{"formula": "Rb₂Cd₂Si₂O₇", "sg": "Cmcm", "xc": "ML-HSE06", "predicted least direct gap [eV]": 4.3}
{"formula": "Sr₂Bi₃SbO₈", "sg": "C2/m", "xc": "ML-r²SCAN+rVV10", "predicted least direct gap [eV]": 1.9}
{"formula": "ThTl₂TcSe₄Br₂", "sg": "P2₁/c", "xc": "ML-r²SCAN+rVV10", "predicted least direct gap [eV]": 1.2}
{"formula": "Ni₂MoCl₆", "sg": "P-3", "xc": "ML-r²SCAN+U", "predicted least direct gap [eV]": 2.3}
{"formula": "K₂ZnSnTe₄", "sg": "I-42m", "xc": "ML-HSE06", "predicted least direct gap [eV]": 1.7}
{"formula": "VGa₂Ni₃O₇", "sg": "Cc", "xc": "ML-r²SCAN+U", "predicted least direct gap [eV]": 0.9}
{"formula": "C10H10At2CdN2S2", "sg": "Fdd2", "xc": "ML-HSE06", "predicted least direct gap [eV]": 3.1}
{"formula": "Ag₂CdSiSe₂Te₂", "sg": "Fmm2", "xc": "ML-HSE06", "predicted least direct gap [eV]": 1.0}